Calculated results with some random noise added

{"compound": "monoclinic HfO2", "space_group": "P21/c", "system": "Sc on Hf's site next to a vacancy of O", "method": "approximate HSE06 hybrid DFT", "(+1/0) CTL above the VBM [eV]": 4.14}
{"compound": "monoclinic ZrO2", "space_group": "P21/c", "system": "C on O's site next to Mg on Zr's site", "method": "approximate HSE06 hybrid DFT", "(+2/0) CTL above the VBM [eV]": 3.66}
{"compound": "HfSiO4", "space_group": "I41/amd", "system": "silicon-on-hafnium antisite paired with yttrium on the hafnium site", "method": "approximate HSE06 hybrid DFT", "(-1/-2) CTL above the VBM [eV]": 4.98}
{"compound": "GaN", "system": "calcium on the gallium site paired with lithium on the gallium site", "method": "approximate HSE06 hybrid DFT", "remark": "the host may rearrange around Ca_Ga–Li_Ga(+1); the host may rearrange around Ca_Ga–Li_Ga(0)", "(+1/0) CTL above the VBM [eV]": -0.02}
{"compound": "bixbyite In2O3", "space_group": "Ia-3", "system": "Mo on In's site next to Sn on In's site", "method": "approximate HSE06 hybrid DFT", "(+3/+2) CTL above the VBM [eV]": 1.67}
{"compound": "rhombohedral perovskite LaAlO3", "system": "calcium on the lanthanum site paired with nitrogen on the oxygen site", "method": "approximate HSE06 hybrid DFT", "remark": "the host may rearrange around Ca_La–N_O(+1)", "(+1/-1) CTL above the VBM [eV]": 1.07}
{"compound": "ZnTe", "system": "phosphorus on the tellurium site paired with a missing zinc atom", "method": "approximate HSE06 hybrid DFT", "remark": "P_Te–v_Zn can rearrange into a lower defect", "(-2/-3) CTL above the VBM [eV]": 1.35}
{"compound": "sphalerite (ZnS)", "system": "silver on the zinc site", "method": "approximate HSE06 hybrid DFT", "(0/-1) CTL above the VBM [eV]": 0.77}
{"compound": "C", "space_group": "Fd-3m", "system": "substitutional magnesium impurity paired with a substitutional phosphorus impurity", "method": "approximate HSE06 hybrid DFT", "(0/-1) CTL above the VBM [eV]": 2.67}
{"compound": "β-Ga2O3", "space_group": "C2/m", "system": "Li on Ga's site next to Li on Ga's site", "method": "approximate HSE06 hybrid DFT", "(0/-1) CTL above the VBM [eV]": 2.04}
{"compound": "zinc-blende Si0.5Ge0.5", "system": "boron on the silicon site paired with an interstitial oxygen atom, alloy with ordered site occupancy", "method": "approximate HSE06 hybrid DFT", "remark": "at or just beyond a band edge in HSE06", "(+1/-1) CTL above the VBM [eV]": -0.11}
{"compound": "alpha-quartz SiO2", "space_group": "P3221", "system": "B on Si's site next to C on O's site", "method": "approximate HSE06 hybrid DFT", "remark": "B_Si–C_O(+3) may not be converged; the host may rearrange around B_Si–C_O(+3)", "(+3/+1) CTL above the VBM [eV]": 0.89}
{"compound": "hexagonal BN", "system": "oxygen on the nitrogen site paired with oxygen on the nitrogen site", "method": "approximate HSE06 hybrid DFT", "(0/-1) CTL above the VBM [eV]": 5.11}
{"compound": "GaSb", "system": "tellurium on the antimony site paired with a missing antimony atom", "method": "approximate HSE06 hybrid DFT", "remark": "Te_Sb–v_Sb(0) can rearrange into a lower defect; the host may rearrange around Te_Sb–v_Sb(0); Te_Sb–v_Sb can rearrange into a lower defect", "(0/-2) CTL above the VBM [eV]": 0.5}
{"compound": "wurtzite AlN", "space_group": "P63mc", "system": "C on N's site next to Zn on Al's site", "method": "approximate HSE06 hybrid DFT", "(0/-1) CTL above the VBM [eV]": 1.88}
{"compound": "MgO", "space_group": "Fm-3m", "system": "N on O's site next to Na on Mg's site", "method": "approximate HSE06 hybrid DFT", "remark": "N_O–Na_Mg(+4) may not be converged", "(+4/+3) CTL above the VBM [eV]": 0.74}
{"compound": "GaAs", "system": "carbon on the arsenic site paired with a gallium-on-arsenic antisite", "method": "approximate HSE06 hybrid DFT", "(0/-1) CTL above the VBM [eV]": 0.18}
{"compound": "alpha-Al2O3", "system": "hafnium on the aluminum site paired with a missing aluminum atom", "method": "approximate HSE06 hybrid DFT", "(+1/0) CTL above the VBM [eV]": 1.13}
{"compound": "ZrSiO4", "space_group": "I41/amd", "system": "Zr vacancy", "method": "approximate HSE06 hybrid DFT", "remark": "the host may rearrange around v_Zr(+1); a lower state of v_Zr(+1) may be missing; the host may rearrange around v_Zr(0)", "(+1/0) CTL above the VBM [eV]": 0.8}
{"compound": "ordered Hf0.5Zr0.5O2", "space_group": "Pc", "system": "gallium on the hafnium site paired with magnesium on the hafnium site, alloy with ordered site occupancy", "method": "approximate HSE06 hybrid DFT", "remark": "the host may rearrange around Ga_Hf–Mg_Hf(0); the host may rearrange around Ga_Hf–Mg_Hf(-1)", "(0/-1) CTL above the VBM [eV]": 1.57}
{"compound": "zinc-blende InP", "space_group": "F-43m", "system": "Mg on In's site next to Zn on In's site", "method": "approximate HSE06 hybrid DFT", "(0/-2) CTL above the VBM [eV]": -0.07}
{"compound": "hexagonal La2O3", "space_group": "P-3m1", "system": "Ge on La's site next to Hf on La's site", "method": "approximate HSE06 hybrid DFT", "remark": "the host may rearrange around Ge_La–Hf_La(0); the host may rearrange around Ge_La–Hf_La(-2)", "(0/-2) CTL above the VBM [eV]": 4.87}
{"compound": "4H-SiC", "space_group": "P63mc", "system": "Al on Si's site next to a vacancy of Si", "method": "approximate HSE06 hybrid DFT", "remark": "Al_Si–v_Si(-4) may not be converged; Al_Si–v_Si can rearrange into a lower defect", "(-3/-4) CTL above the VBM [eV]": 2.53}
{"compound": "Si", "system": "substitutional bismuth impurity paired with a substitutional antimony impurity", "method": "approximate HSE06 hybrid DFT", "(+1/0) CTL above the VBM [eV]": 0.82}